Surrogate-model predictions for possibly hypothetical materials (not calculations)

ML-r2SCAN meta-GGA run on ReK5O6 (No. 12) (remark: without LO-TO splitting) finished: highest zone-center phonon frequency = 739 cm-1
ML-r²SCAN+U run on Ca2MoO5 (C2) (remark: without LO-TO splitting) finished: highest zone-center phonon frequency = 854 cm-1